Values estimated by a neural network for real and hypothetical materials

Formula & Symmetry & Functional & Plasma frequency [eV] \\
\hline
Sr2Ir4SnAs3 & P-4m2 & ML-DFT (r2SCAN) & 3.5 \\